Surrogate-model predictions

Calculations on Mn on Hf's site next to Y on Hf's site in monoclinic HfO2 (P21/c) with ML-HSE yield a binding energy (positive if they attract) (Mn_Hf(+2) + Y_Hf(-1) → Mn_Hf–Y_Hf(+1)) of 0.65 eV.